Estimates from a network trained on simulations for materials that may not exist (not first-principles results):

crystalline VN/a-HfSiO4 interface, interfacial oxygen 7 nm⁻² / ML-r2SCAN (remark: a learned potential made the glass; this method failed a lab check) / effective work function 5.46 eV